Machine-learning estimates, not calculations

{"compound": "beta-Si3N4", "space_group": "P63/m", "system": "Ga on Si's site next to interstitial Na", "method": "ML-HSE06", "binding energy (positive if they attract) (Ga_Si(-1) + Na_i(+1) → Ga_Si–Na_i(0)) [eV]": 0.78}
{"compound": "cuprite Cu₂O", "space_group": "Pn3̄m", "system": "interstitial Pt diffusion, neutral charge state", "method": "ML-predicted r2SCAN", "migration barrier [eV]": 0.83}
{"compound": "theta-Al₂O₃", "system": "Al-site Cu paired with Al-site Sn (Cu_Al–Sn_Al)", "method": "ML-estimated HSE06", "remark": "shallow levels aren't counted", "transition level above valence band (0/-1) [eV]": 3.18}
{"compound": "cubic Y₂O₃", "space_group": "Ia3̄", "system": "H interstitial paired with a Mn interstitial (Hᵢ–Mnᵢ)", "method": "ML-predicted HSE06", "binding energy (positive if they attract) (H_i(-1) + Mn_i(+1) → H_i–Mn_i(0)) [eV]": 0.82}
{"compound": "HfZrO4", "space_group": "Pc", "system": "Ta migration by the interstitial mechanism, ordered ferroelectric, charge +2", "method": "ML-estimated HSE06", "migration barrier [eV]": 2.3}
{"compound": "wurtzite AlN", "space_group": "P6₃mc", "system": "Al-site Cd paired with Al-site Y (Cd_Al–Y_Al)", "method": "estimated HSE06", "binding energy (positive if they attract) (Cd_Al(+1) + Y_Al(0) → Cd_Al–Y_Al(+1)) [eV]": 0.14}
{"compound": "wurtzite ZnO", "system": "O-site S paired with Zn-site Ti (S_O–Ti_Zn)", "method": "ML-HSE06", "remark": "shallow levels aren't counted", "transition level above valence band (+2/+1) [eV]": 2.19}
{"compound": "polar orthorhombic HfO₂", "space_group": "Pca2₁", "system": "interstitial C diffusion, neutral charge state", "method": "surrogate r2SCAN", "migration barrier [eV]": 1.28}
{"compound": "zinc-blende ZnSe", "space_group": "F-43m", "system": "Ti on Zn's site next to interstitial H", "method": "estimated HSE06", "binding energy (positive if they attract) (Ti_Zn(+2) + H_i(+1) → Ti_Zn–H_i(+3)) [eV]": -0.72}
{"compound": "4H-SiC", "system": "Si-site Al paired with C-site Cl (Al_Si–Cl_C)", "method": "ML-estimated HSE06", "binding energy (positive if they attract) (Al_Si(-1) + Cl_C(+3) → Al_Si–Cl_C(+2)) [eV]": 2.08}
{"compound": "CdTe", "space_group": "F-43m", "system": "F migration by the vacancy mechanism, zinc-blende, on Te's site, paired with a vacancy of Te, charge +3", "method": "surrogate r2SCAN", "migration barrier [eV]": 1.1}
{"compound": "diamond cubic Si", "system": "Co interstitial paired with a Co interstitial (Coᵢ–Coᵢ)", "method": "surrogate HSE06", "remark": "shallow levels aren't counted", "transition level above valence band (+1/0) [eV]": 0.77}